crystal & symmetry & system & method & migration barrier E$_{m}$ [eV] \\
\hline
Hg2TeS & P-4m2 & Hg migration by the vacancy mechanism, charge: 2, path: the easiest & ML-r2SCAN+rVV10 on a learned potential's paths & 0.69 \\